Machine-learning estimates, not calculations

[ML-estimated r2SCAN+rVV10] bcc Li(100)/hexagonal Mg(10-10) interface: work of separation = 1.1 J/m²
[ML-estimated r2SCAN+rVV10] monoclinic Pd7Se2(001)/cubic RuS2(100) interface (remark: this method failed a lab check: work of separation): work of separation = 1.8 J/m²
[ML-estimated r2SCAN+rVV10] rhombohedral Bi3Se4(0001)/rhombohedral GeTe(11-20) interface (remark: this method failed a lab check: work of separation): work of separation = 0.3 J/m²
[ML-estimated r2SCAN+rVV10] hexagonal TaSi2(0001)/rhombohedral CdCN2(11-20) interface (remark: this method failed a lab check: work of separation): work of separation = 1.5 J/m²
[ML-estimated r2SCAN+rVV10] cubic MgSe(100)/tetragonal BiOI(001) interface: work of separation = 0.4 J/m²
[ML-estimated r2SCAN+rVV10] cubic GaSb(100)/cubic BaSnO3(110) interface: work of separation = 1.2 J/m²
[ML-estimated r2SCAN+rVV10] PbWO4(001)/Ag(111) interface (remark: this method failed a lab check: a work of adhesion's change between two substrates): work of separation = 0.6 J/m²
[ML-estimated r2SCAN+rVV10] hexagonal Ru(10-10)/orthorhombic K2PtS2(011) interface (remark: this method failed a lab check: work of separation): work of separation = 1.2 J/m²
[ML-estimated r2SCAN+rVV10] Cmcm ZrSi2(001) on Pm-3m RuAl(111): work of separation = 4.5 J/m²
[ML-estimated r2SCAN+rVV10] cubic La(100)/orthorhombic Hf3AlN(021) interface: work of separation = 2.6 J/m²
[ML-estimated r2SCAN+rVV10] Pm-3n Nb3Ge(110) on P63/mmc Nb2AlC(0001): work of separation = 4.4 J/m²
[ML-estimated r2SCAN+rVV10] P63/mcm Hf5Si3(10-10) on I4/mmm Dy2O2Te(103) (remark: this method failed a lab check: work of separation): work of separation = 2.2 J/m²
[ML-estimated r2SCAN+rVV10] tetragonal Ni2B(110)/tetragonal Ti2N(110) interface: work of separation = 5 J/m²
[ML-estimated r2SCAN+rVV10] fcc Pt(110)/rhombohedral PdCoO2(01-15) interface: work of separation = 3 J/m²
[ML-estimated r2SCAN+rVV10] Pm-3m Sr3BiN(110) on F-43m InAs(110): work of separation = 0.7 J/m²
[ML-estimated r2SCAN+rVV10] Rh(111) on NiSi2(110) (fluorite structure) (remark: this method has passed no lab check, and failed one on pairs that react): work of separation = 4.5 J/m²
[ML-estimated r2SCAN+rVV10] tetragonal MoSi2(001)/tetragonal LaCuOS(001) interface (remark: this method failed a lab check: work of separation): work of separation = 2 J/m²
[ML-estimated r2SCAN+rVV10] hexagonal NbSe2(0001)/cubic Co2MnSi(111) interface: work of separation = 2.1 J/m²
[ML-estimated r2SCAN+rVV10] cubic CoGa(110)/cubic NaBr(100) interface (remark: this method failed a lab check: work of separation): work of separation = 0.3 J/m²
[ML-estimated r2SCAN+rVV10] tetragonal AcOBr(001)/cubic SnF3(100) interface: work of separation = 0.5 J/m²
[ML-estimated r2SCAN+rVV10] tetragonal Cr5B3(101)/tetragonal Cu2HgGeS4(001) interface (remark: this method failed a lab check: work of separation): work of separation = 3.2 J/m²
[ML-estimated r2SCAN+rVV10] Pm-3m LaZn(110) on Pm-3m RuAl(100): work of separation = 4.4 J/m²
[ML-estimated r2SCAN+rVV10] I-4 Ni3P(110) on P63/mmc Ru(10-11): work of separation = 3.8 J/m²
[ML-estimated r2SCAN+rVV10] Cmcm VB(010) on P63/mmc Mg(0001): work of separation = 2.8 J/m²
[ML-estimated r2SCAN+rVV10] Pm-3m NbIr3(111) on Pm-3m BaMoO3(111): work of separation = 4.2 J/m²
[ML-estimated r2SCAN+rVV10] tetragonal CuAu(110)/body-centered tetragonal In(110) interface: work of separation = 2 J/m²
[ML-estimated r2SCAN+rVV10] Fm-3m PtIn2(111) on Fm-3m Ir(111): work of separation = 3.1 J/m²
[ML-estimated r2SCAN+rVV10] V(110) on Ta-ended Ta2N(10−11) (ε-Fe2N structure) (remark: this method has passed no lab check, and failed one on pairs that react): work of separation = 5.1 J/m²
[ML-estimated r2SCAN+rVV10] cubic MgAl2O4(110)/cubic RbGeI3(110) interface: work of separation = 0.6 J/m²
[ML-estimated r2SCAN+rVV10] fcc Pt(111)/cubic Yb(100) interface: work of separation = 4 J/m²
[ML-estimated r2SCAN+rVV10] CaWO4(112)/Ru(0001) interface (remark: this method failed a lab check: a work of adhesion's change between two substrates): work of separation = 0.9 J/m²
[ML-estimated r2SCAN+rVV10] tetragonal TaMoN(001)/cubic ZrMo2(110) interface: work of separation = 3 J/m²